Rb₃Si₉Sn₂Zn₃Zr₆ (111) (space group Cmcm, no. 63) by ML-DFT (r2SCAN) => electron work function 3.21 eV
SnP₃ deposited on ZnO(0001̄) by ML-DFT (r2SCAN) => interface energy E_int 0.65 J/m²
BeMg₄S₁₆Zn₁₁ (space group I4̄2m, no. 121) by ML-hybrid DFT (HSE06) => electronic dielectric constant 4.78
YNi₅ deposited on GaN(0001) by ML-DFT (r2SCAN) => interface energy E_int 1.17 J/m²
Hf3Ta on amorphous HfO2 by ML-DFT (r2SCAN) (remark: a learned potential made the glass) => unrelaxed interfacial separation energy per unit area 3.91 J/m²
Sr₀.₇₇Mg₀.₂₃OxNy glass (N/(N+O) = 0.11) by ML-r2SCAN+rVV10 (remark: a learned potential made the glass) => mass density (ρ) 4.18 g/cm³
gallium monophosphide (space group P6₃mc, no. 186), Gaᵢ by ML-r2SCAN+rVV10 with HSE06 band edges (remark: further charges may be stable) => E(+1/0) - E_VBM 2.13 eV
NiO₈Rh₄ (space group Imm2, no. 44) by ML-hybrid DFT (HSE06) => formation enthalpy -0.86 eV per atom
In0.1875Al0.8125As/In0.3125Al0.6875P on AlAs(001) by ML-HSE06+SOC (remark: this method failed a lab check) => CBO (In₀.₃₁₂₅Al₀.₆₈₇₅P − In₀.₁₈₇₅Al₀.₈₁₂₅As) -0.21 eV
InₓGa₁₋ₓAs (x = 0.4375)/MgS heterojunction, coherently strained to (001)-oriented GaAs by ML-HSE06+SOC (remark: this method failed a lab check) => CBO (MgS − In₀.₄₃₇₅Ga₀.₅₆₂₅As) 0.92 eV
K₂O₆SbTa (space group Fm3̄m, no. 225) by ML-DFT (r2SCAN) => r2SCAN-calculated ε_inf 4.23
β-(AlₓGa₁₋ₓ)₂O₃ (x = 0.125)/β-Al₀.₇₅Y₀.₅Sc₀.₇₅O₃ heterojunction, coherently strained to (2̄01)-oriented β-Al₁.₅In₀.₅O₃ by an ML model of a dielectric-dependent hybrid+SOC (remark: this method failed a lab check) => VBO (β-Al₀.₂₅Ga₁.₇₅O₃ − β-Al₀.₇₅Y₀.₅Sc₀.₇₅O₃) 0.07 eV